- tetragonal BaSO4 (space group P4122): ML-HSE06 hybrid DFT predicted band-gap energy 7.35 eV
- Ac4In2AsN5 (space group C2/c): ML-HSE06 hybrid DFT predicted band-gap energy 1.52 eV